{"compound": "crystalline NbZrC2 on amorphous Al2O3", "method": "ML-DFT (r2SCAN)", "remark": "a learned potential made the glass", "rigid work of separation [J/m²]": 1.32}
{"compound": "LaGaO3(010) with an Y(0001) overlayer", "method": "ML-r²SCAN+rVV10 with HSE06 band edges", "n-type Schottky barrier [eV]": 1.63}
{"compound": "ZnSnSb2", "space_group": "I-42d, #122", "system": "Mn_Sb, growth conditions giving the lowest defect formation energy", "method": "ML-r²SCAN+rVV10 with HSE06 band edges", "remark": "further charges may be stable", "energy of defect formation with the Fermi level at the gap centre [eV]": 1.20}
{"compound": "tetragonal BaTiO3(100) covered by monoclinic CoGe(001)", "method": "ML-r²SCAN+rVV10", "remark": "this method failed a lab check", "work of interfacial separation [J/m²]": 2.03}
{"compound": "TeSe5", "space_group": "C2, #5", "system": "(100)-oriented surface", "method": "ML-r²SCAN+rVV10", "ionization energy [eV]": 5.33}
{"compound": "TePd4Al2Si2", "space_group": "P4/mmm, #123", "system": "(112)-oriented surface", "method": "ML-DFT (r2SCAN)", "E_vac − EF [eV]": 4.68}
{"compound": "CaLaCdTaO6", "space_group": "Pc, #7", "system": "(110)-oriented surface", "method": "ML-r²SCAN+rVV10", "surface energy γ [J/m²]": 1.41}
{"compound": "CdSe/ZnMgSe (Zn content 18.75%) heterostructure, coherently strained to (001)-oriented CdTe", "method": "ML-HSE06+SOC", "remark": "this method failed a lab check", "conduction band offset (Zn0.1875Mg0.8125Se relative to CdSe) [eV]": 0.96}
{"compound": "corundum-type Rh2O3", "system": "vacancy-mediated rhodium self-diffusion, ion charge: 3, path: the easiest", "method": "ML-r²SCAN+U on a learned potential's paths", "migration energy barrier [eV]": 2.60}
{"compound": "ordered In0.5Al0.5P", "space_group": "I-42d, #122", "system": "aluminum interstitial migration, ion charge: 3, path: the easiest", "method": "ML-HSE06 on a learned potential's paths", "migration energy barrier [eV]": 1.57}
{"compound": "Hf3B2", "space_group": "Immm, #71", "system": "(001)-oriented surface", "method": "an ML model of the study of adsorption in HSE06 (starting from r²SCAN's structures)", "ΔE_O* (HSE06) [eV]": -3.34}
{"compound": "MgZr2Ga2", "space_group": "P4/m, #83", "system": "(120)-oriented surface", "method": "ML-DFT (r2SCAN)", "surface energy γ [J/m²]": 1.67}
{"compound": "amorphous Si0.04C0.88H0.08 (1.514 g/cc)", "method": "ML-r²SCAN+rVV10", "remark": "a learned potential made the glass", "elastic modulus (E) [GPa]": 105}
{"compound": "Cu2Si", "space_group": "I4/mmm", "method": "ML-r²SCAN, quasi-harmonic to first order", "mean linear thermal expansion coefficient at 300 K from r2SCAN [ppm/°C]": 17.9}
{"compound": "K2Li2Zn3S5", "space_group": "I-4, #82", "system": "Br_S", "method": "ML-DD-RSH-CAM", "remark": "further charges may be stable", "E(0/1+) - E_VBM [eV]": 4.25}
{"compound": "TlTaWO6", "space_group": "Ima2", "method": "ML-DFT (r2SCAN)", "conduction-band effective mass [m₀]": 2.27}
{"compound": "amorphous Si14Te75Se11", "method": "ML-r²SCAN+rVV10", "remark": "a learned potential made the glass", "elastic modulus (E) [GPa]": 17.1}
{"compound": "amorphous Sb46S29Se25", "method": "ML-r²SCAN+rVV10", "remark": "a learned potential made the glass", "elastic modulus (E) [GPa]": 20.3}
{"compound": "In8Sn24Bi7P", "space_group": "Pmm2, #25", "method": "ML-r²SCAN+rVV10", "formation enthalpy [eV atom⁻¹]": 0.04}
{"compound": "SrS2O6F2", "space_group": "P2_1/c, #14", "method": "ML-r²SCAN and r²SCAN+rVV10", "static dielectric constant ε0": 4.87}
{"compound": "AgCr2F7", "space_group": "P-42m, #111", "method": "ML-DFT (r2SCAN)", "average linear thermal expansion coefficient at 300 K [ppm/°C]": 12.6}
{"compound": "Hf2TiIn3", "space_group": "Cmmm, #65", "system": "(041)-oriented surface", "method": "ML-DFT (r2SCAN)", "surface energy γ [J/m²]": 1.46}
{"compound": "cubic ZnGa2O4(110)/cubic ZnGa2O4(100) heterojunction", "method": "ML-r²SCAN+rVV10 with HSE06 band edges", "valence band offset (film relative to the substrate) [eV]": 0.27}
{"compound": "amorphous PbO-SrO (39 mol% SrO, balance PbO)", "method": "ML-r²SCAN+rVV10", "remark": "a learned potential made the glass", "density (d) [g/cc]": 6.85}
{"compound": "NiSi(011) with a Cu(111) overlayer", "method": "ML-r²SCAN+rVV10", "remark": "this method failed a lab check", "work of separation (WoS) [J/m²]": 3.03}
{"compound": "amorphous Se84Ge10Sb6", "method": "ML-r²SCAN+D3", "remark": "a learned potential made the glass", "formation energy per atom [eV atom⁻¹]": -0.02}
{"compound": "Sc3MgN", "space_group": "P2_1/m, #11", "system": "(001)-oriented surface", "method": "ML-DFT (r2SCAN)", "E_vac − EF [eV]": 3.48}
{"compound": "K3Sr2MgMo3F18", "space_group": "P3m1, #156", "method": "ML-hybrid DFT (HSE06)", "estimated E_gap [eV]": 3.76}
{"compound": "Ag2InBTe4", "space_group": "I-4", "method": "ML-hybrid DFT (HSE06)", "estimated E_gap [eV]": 1.46}
{"compound": "CoCr2SeS3", "space_group": "Imm2, #44", "system": "C_i", "method": "an ML model of the study of a defect (r²SCAN, against HSE06's band edges, with one trapped carrier's self-interaction removed)", "remark": "further charges may be stable", "defect formation energy (DFE) with EF at the center of the band gap, under defect-favoring growth conditions [eV]": 4.04}
{"compound": "Y5Si3/GaSb(100) stack", "method": "ML-r²SCAN with HSE06 band edges", "remark": "this method failed a lab check", "n-type Schottky barrier [eV]": 0.16}
{"compound": "Mg5ZrAg6", "space_group": "Immm, #71", "system": "(010)-oriented surface", "method": "ML-DFT (r2SCAN)", "surface energy γ [J/m²]": 0.99}